Properties predicted by machine learning for real and hypothetical materials:

ML-r2SCAN predicts that the (010) surface of orthorhombic PdZn3 (#63) has a surface energy γ of 1.15 J/m².

ML-r2SCAN gives Ag8Sn3 (C2/m) a formation energy from the elements of 0.06 eV/atom.

ML-r2SCAN gives amorphous Al2O3 with a Si3Ni overlayer (remark: a learned potential made the glass) a work of adhesion Wad for rigid separation of 1.54 J/m².

ML-r2SCAN gives the Ti3AlC2/β-Ga2O3(-201) metal-semiconductor junction an energy per unit interface area of -4.01 J/m².

an ML model of a dielectric-dependent hybrid+SOC predicts that the junction between β-(AlxGa1−x)2O3 (x = 0.625) and β-Al0.75In0.5Ga0.75O3, coherently strained to (001)-oriented β-In0.25Ga1.75O3 (remark: this method failed a lab check) has a valence band lineup (first layer measured from the second layer) of -0.23 eV.

ML-r2SCAN+U gives trigonal Sr3Hf2TaMn2Au2O14 (#164) a modulus of elasticity in shear of 60 GPa.

ML-r2SCAN+rVV10 predicts that the CoSi2(110)/1L-WSSe (Se side down) junction has a work of adhesion W_adh for rigid separation of 0.45 J/m².

ML-r2SCAN+rVV10 with HSE06 band edges predicts that a TaN(100) (Fm-3m) contact on SrCaSi(100) (Pnma) (remark: this method failed a lab check) has a Schottky barrier to the conduction band of 0.49 eV.

ML-r2SCAN+rVV10 predicts that the (100) surface of orthorhombic PbTiO4 (#65) has an E_vac − E_VBM of 7.57 eV.

ML-r2SCAN gives tetragonal ZrV4P2 (#136) a formation energy from the elements of -0.89 eV/atom.

ML-r2SCAN+rVV10 with HSE06 band edges predicts that the In2O3(11−20) (corundum type)/Ir(111) interface has a Schottky barrier to the conduction band of -0.07 eV.

ML-r2SCAN gives As and Sc on each other's sites in Ru2ScAs (Fm-3m) (charge: 0) an E_f (close antisite pair) of 2.58 eV.

ML-r2SCAN predicts that glassy Si0.63Ta0.31Al0.06O1.76N0.24 (remark: a learned potential made the glass) has a per-atom formation energy of -2.65 eV/atom.

ML-r2SCAN+rVV10 gives glassy Hf0.75Y0.21Si0.04O0.97N0.62 (remark: a learned potential made the glass) an E of 147 GPa.

ML-r2SCAN gives orthorhombic Sc2MgSe4 (#62) a static k value of 16.2.

ML-r2SCAN predicts that the neutral oxygen vacancy (V_O) in tetragonal calcium gallate (#91) (O-rich) has a formation enthalpy of 4.79 eV.